Ti2ReHg (P4/mmm)
functional: ML-r2SCAN+rVV10, from the Fermi surface
mean plasma frequency: 4.05 eV

Fe$_3$IrP$_2$(100) (Pmn2$_1$)
functional: ML-RPBE
adsorption energy of O by RPBE: 0.23 eV

Rb$_3$AuSi$_4$ (Pmmn), Se atom occupying a Si lattice site (Se$_{Si}$)
functional: ML-r2SCAN with HSE06 band edges
remark: further charges may be stable
transition level above valence band (+1/0): 0.60 eV

Ca$_3$LaTi (Amm2)
functional: ML-r2SCAN
formation energy: 0.15 eV/atom